A fitted model's guesses for known or invented materials (not first-principles results)

[ML-r2SCAN+rVV10] amorphous Ge–Zr–Zn–W–O (10.8 at.% Ge, 10.5 at.% Zr, 7.1 at.% Zn, 5.4 at.% W and 66.1 at.% O) (remark: a learned potential made the glass): tensile modulus = 76 GPa
[ML-HSE06+D3] H1 N1 O1 Te1 (Cmc2₁, no. 36): formation energy per atom = -0.33 eV/atom
[ML-r2SCAN+rVV10] Pnma PtSi(101) on Pna21 ZnGeN2(010) (remark: this method failed a lab check): work of separation (WoS) = 2.16 J m-2
[ML-r2SCAN+rVV10 with HSE06 band edges] Li₂Te(111)/K₂PdCl₄(001) heterointerface: Ev(Li₂Te) - Ev(K₂PdCl₄) = 2.25 eV
[ML-r2SCAN with HSE06 band edges] boron monophosphide (BP) (P6₃mc, no. 186), phosphorus-site selenium (SeP), in the growth that favours it most (remark: further charges may be stable): defect formation energy E^f for a mid-gap Fermi level = 1.71 eV
[ML-r2SCAN+U] Mn2TiO4 (Pbca), (010) surface: surface energy per unit area = 1.06 J m-2
[ML-r2SCAN] ScTi2NaC2As2 (R-3m), (01-15) surface: r2SCAN-calculated nitrogen adsorption energy ΔE_N = -0.93 eV
[ML-r2SCAN] Ho1 Pd2 Si1 (211) (Pnma, no. 62): surface energy per unit area = 1.48 J m-2